Neural-network predictions for materials that may not exist.

With ML-r²SCAN, we obtain for NaBOS [Cm] a heat of formation of -1.71 eV per atom.
Calculations on trisodium trithioarsenite [P213] with ML-r²SCAN yield a compression modulus of 24.0 GPa.
With ML-r2SCAN, quasi-harmonic to first order, we obtain for HfPdAu4 [C2/m] a mean linear thermal expansion coefficient at room temperature from r2SCAN of 13.5 ×10⁻⁶ K⁻¹.
Calculations on BeCu on Si(001) with ML-r²SCAN yield an interfacial energy of 1.22 J/m^2.
With ML-r²SCAN, we obtain for DyAlB4 [Immm] an intraband plasma energy at the r2SCAN level of 4.89 eV.
With ML-r²SCAN, we obtain for AlCrCoBi [Pmmn] a heat of formation of 0.00 eV per atom.
With ML-r²SCAN, we obtain for Ta6ZnMoRh7 [Fm-3m] a compression modulus of 249 GPa.
Calculations on YCu5AgPd2 [Pm] with ML-r²SCAN yield a modulus of rigidity (G) of 41.5 GPa.
With ML-r2SCAN+D3, we obtain for amorphous S83Ga10As7 (remark: a learned potential made the glass) a predicted band gap Eg excluding band-tail states of 1.84 eV.
With ML-r²SCAN, we obtain for Ba12CaMg3O4 [P-3m1] a Drude plasma frequency of 1.57 eV.
Calculations on Cs2MgNb2O7 [I4/mmm] with ML-r²SCAN yield an electron effective mass m* of 0.50 m₀.
With ML-r2SCAN+rVV10, we obtain for Ba2AgSbTe [P63/mmc] an effective mass (holes) of 0.285 m₀.